Estimates, from a fitted model

Columns: ML-estimated mean atomic volume [Å^3]; ML-estimated enthalpy of formation from the elements [eV atom⁻¹]; ML-estimated bulk modulus [GPa]
As1 O5 V5: 10.69, -2.1, 170
Hg2MnV2HO9 (P21/m): 12.75, -1.7, 71
B3 O12 Sb5: 14.15, -1.9, 34.9
Ba3NaH6BrN4: 15.85, -0.8, 30.8
DyBH5C6F4O2: 11.68, -1.3, 18.7
Ca0.92Ni0.08Te3O8: 13.35, -1.5, 67
NaC4O3N2H4I: 13.26, -0.63, 11.7
Yb2P2AgO: 17.77, -1.6, 97
Ba2 Cu1 H2 O12 Se4: 15.04, -1.5, 34.8
ordered Mg0.5Zn4.5P4O15: 12.08, -2.4, 73
Al9 O9 Re3 Se2: 12.83, -2.2, 155
Cl2 P1 Zn2 (P2_1/c, no. 14): 21.7, -1.0, 35.3
Sm3MnO8 (samarium manganese oxide): 13.04, -3.0, 144
BaV8O6F4: 11.44, -2.6, 123
F2 N1 O4 S2 Tl1: 16.18, -1.1, 13.9
Sr10.6Ca0.4Cd6Sb12 (strontium calcium cadmium antimonide): 32.4, -0.9, 38.6
Ag21 Rb3 S17 Sb2: 22.2, -0.30, 38.0
Cu3 F6 Na1 O8 P3 (C2/c, no. 15): 12.01, -2.3, 49.7
Na3Mg12Mn3As11: 22.6, -0.68, 44.6
B4 H20 N2 Zn1: 9.20, -0.12, 10.7
Pd12 Sb23 Tb6: 22.8, -0.70, 89
CsCeZnS3 (cesium cerium zinc sulfide): 28.7, -1.8, 28.5
Fe1 H7 I2 N1 O2 Ru2: 14.17, -0.58, 25.3
LiH6C4BrN2: 11.44, -0.24, 12.2
K7SrNd2B15O30 (R32): 13.94, -2.8, 39.2
Mn-Sn compound MnSn: 18.71, -0.09, 62
Cs2RuO3: 20.9, -1.5, 39.1
Cl1 O1 Sc1: 17.89, -3.3, 42.5
Gd2Sn17: 26.4, -0.27, 52
Ag1 Cs2 Sb1 Te4: 39.7, -0.60, 15.5
SbSeCl0.45Br2.55F6: 22.3, -1.5, 11.0
O14 Sb3 Sn15: 20.3, -1.2, 34.3